Estimated by a model fitted to DFT

ML-predicted HSE06 run on wurtzite GaN (P63mc), Y on Ga's site next to interstitial Be finished: pair binding energy for EF at the CBM (positive if bound) = 0.37 eV
ML-HSE06 run on hexagonal La2O3 (P-3m1), Hf on La's site next to Ta on La's site finished: pair binding energy for EF at midgap (positive if bound) = 0.26 eV
estimated HSE06 run on silicon (Si), N–Sr defect pair (N_{Si}–Sr_{Si}) (remark: shallow levels aren't counted) finished: acceptor ionization energy (0/-) = 0.67 eV
ML-HSE06 run on IGZO (InGaZnO4) (P2/m, No. 10), Hf–P defect pair (Hf_{Ga}–P_{Ga}), an ordered alloy (remark: shallow levels aren't counted) finished: (3+/+) charge transition level above the VBM = 2.54 eV
surrogate HSE06 run on c-boron nitride, complex of substitutional Cl on the N site and a vanadium interstitial (remark: shallow levels aren't counted) finished: acceptor ionization energy (0/-) = 5.39 eV
surrogate r²SCAN run on β-gallium oxide, migration of the P_{O}–V_{O} pair, +1 charge state finished: migration barrier = 2.49 eV
ML-estimated HSE06 run on germanium (Ge), Be–Te defect pair (Be_{Ge}–Te_{Ge}) finished: pair binding energy for EF at the VBM (positive if bound) = 1.35 eV
ML-estimated HSE06 run on cubic Y2O3 (Ia-3), Sn on Y's site next to a vacancy of O finished: pair binding energy for Sn_{Y}[2-] + V_{O}[-] -> (Sn_{Y}-V_{O})[3-] (positive if bound) = 2 eV
ML-estimated HSE06 run on m-zirconia, Sc–Te defect pair (Sc_{Zr}–Te_{O}) (remark: shallow levels aren't counted) finished: (3+/+) charge transition level above the VBM = 1.44 eV
ML-predicted HSE06 run on tetragonal germanium dioxide, F–Fe defect pair (F_{i}–Fe_{i}) finished: pair binding energy for F_{i}[-] + Fe_{i}[2+] -> (F_{i}-Fe_{i})[+] (positive if bound) = 1.38 eV
ML-r²SCAN run on zinc telluride (ZnTe), Ge_{i} migration, neutral finished: migration barrier = 0.47 eV
surrogate HSE06 run on aluminum nitride (AlN), P–Li defect pair (P_{N}–Li_{i}) finished: pair binding energy for neutral defects (positive if bound) = 0.18 eV
surrogate HSE06 run on alpha-Al2O3 (R-3c), B on Al's site next to N on O's site (remark: shallow levels aren't counted) finished: (3+/+) charge transition level above the VBM = 1.74 eV
ML-predicted HSE06 run on β-silicon nitride, N–Se defect pair (N_{Si}–Se_{N}) (remark: shallow levels aren't counted) finished: (2-/3-) charge transition level above the VBM = 4.9 eV
surrogate HSE06 run on CuAu-I ordered In0.5Ga0.5As (P-4m2, No. 115), Nb–vacancy defect pair (Nb_{In}–V_{Ga}), an ordered alloy finished: pair binding energy for Nb_{In}[0] + V_{Ga}[-] -> (Nb_{In}-V_{Ga})[-] (positive if bound) = 1.17 eV
ML-predicted HSE06 run on zinc oxide (ZnO), In–P defect pair (In_{Zn}–P_{O}) finished: pair binding energy for In_{Zn}[+] + P_{O}[-] -> (In_{Zn}-P_{O})[0] (positive if bound) = 0.8 eV
ML-estimated HSE06 run on 2H-MoS2 (P63/mmc), vacancy of S next to interstitial Co (remark: shallow levels aren't counted) finished: (+/0) charge transition level above the VBM = 0.17 eV
ML-predicted HSE06 run on magnesium oxide (MgO), As–vacancy defect pair (As_{O}–V_{O}) finished: pair binding energy for As_{O}[0] + V_{O}[+] -> (As_{O}-V_{O})[+] (positive if bound) = 1.56 eV
ML-HSE06 run on α-quartz silica (P3221, No. 154), Ga–Ga defect pair (Ga_{O}–Ga_{Si}) finished: pair binding energy for Ga_{O}[0] + Ga_{Si}[-] -> (Ga_{O}-Ga_{Si})[-] (positive if bound) = 0.79 eV
ML-HSE06 run on m-hafnium oxide, Nb–W defect pair (Nb_{Hf}–W_{Hf}) (remark: shallow levels aren't counted) finished: acceptor ionization energy (0/-) = 4.49 eV
estimated r²SCAN run on rock-salt zirconium nitride, migration of the Te_{N}–V_{N} pair finished: migration barrier = 3.93 eV
ML-estimated HSE06 run on 3C-silicon carbide, Be–K defect pair (Be_{Si}–K_{i}) finished: pair binding energy for Be_{Si}[2-] + K_{i}[+] -> (Be_{Si}-K_{i})[-] (positive if bound) = 1.72 eV
surrogate HSE06 run on gallium antimonide (GaSb), Co_{i} migration, +2 charge state finished: migration barrier = 0.51 eV
ML-estimated HSE06 run on gallium arsenide (GaAs), La–N defect pair (La_{Ga}–N_{i}) (remark: shallow levels aren't counted) finished: donor ionization energy (+/0) = 0.98 eV
ML-estimated HSE06 run on cadmium telluride (CdTe), W–N defect pair (W_{Cd}–N_{i}) finished: pair binding energy for EF at the VBM (positive if bound) = 0.14 eV
ML-HSE06 run on bixbyite indium oxide (Ia-3, No. 206), Mn–S defect pair (Mn_{In}–S_{O}) finished: pair binding energy for Mn_{In}[2+] + S_{O}[2+] -> (Mn_{In}-S_{O})[4+] (positive if bound) = 0.21 eV
ML-predicted HSE06 run on orthorhombic yttrium fluoride, Be_{i} migration, +2 charge state finished: migration barrier = 0.95 eV
ML-HSE06 run on sphalerite (zinc sulfide), As–vacancy defect pair (As_{Zn}–V_{S}) (remark: shallow levels aren't counted) finished: acceptor ionization energy (0/-) = 2.1 eV
ML-HSE06 run on anatase (titanium dioxide), Cl–Sc defect pair (Cl_{O}–Sc_{Ti}) (remark: shallow levels aren't counted) finished: (6+/2+) charge transition level above the VBM = 0.87 eV
ML-HSE06 run on ordered Hf0.5Zr0.5O2 (Pc, No. 7), P–Si defect pair (P_{Hf}–Si_{Zr}), an ordered alloy finished: pair binding energy for P_{Hf}[-] + Si_{Zr}[0] -> (P_{Hf}-Si_{Zr})[-] (positive if bound) = 0.75 eV
ML-HSE06 run on hafnon (hafnium silicate), F–Mo defect pair (F_{O}–Mo_{Si}) (remark: shallow levels aren't counted) finished: (+/-) charge transition level below the CBM = 2.26 eV
ML-HSE06 run on indium phosphide (InP), C–vacancy defect pair (C_{In}–V_{In}) (remark: shallow levels aren't counted) finished: acceptor ionization energy (0/-) = 0.53 eV